These calculated values have been blurred a little, so none is exact

Calculations on a Si–S defect pair (Si_B–S_N) in cubic BN with approximate HSE06 yield a complex binding energy for S_N (q = +1) + Si_B (q = +1) → (S_N–Si_B) (q = +2) (positive means attraction) of -2.28 eV.